Task: estimate the ML-r²SCAN result for tetragonal Ga4LaSr in I-4m2, tetragonal.
Answer: room-temperature resistivity 54 μΩ·cm

Q: What does ML-r²SCAN+U+rVV10 give for NiAuBr4 in P-1?
A: The hole eff. mass is 2.4 m0.

Task: estimate the ML-r²SCAN+rVV10 result for orthorhombic HfSi(001) on tetragonal ZrSiS(001) (remark: this method failed a lab check).
Answer: W_sep 1.1 J/m^2

Task: estimate the ML-HSE06 with spin–orbit coupling result for In0.125Al0.1875Ga0.6875As/InP on GaAs(001) (remark: this method failed a lab check).
Answer: conduction band step from the first layer to the second layer -0.2 eV

Task: estimate the ML-r²SCAN result for orthorhombic SnMgY(112) surface in Cmmm, orthorhombic.
Answer: workfunction 3.9 eV

Task: estimate the ML model of a learned potential result for amorphous Se69Te20Si11.
Answer: density 4.2 g/cm³

Q: What does ML-r²SCAN+rVV10 give for amorphous Fe79Cu21 oxynitride with 20% N (remark: a learned potential made the glass)?
A: The density is 5.3 g/cm³.

Q: What does ML-GGA-PBEsol give for orthorhombic Pa2HgO6 in Pnnm, orthorhombic?
A: The bulk elastic modulus is 101 GPa.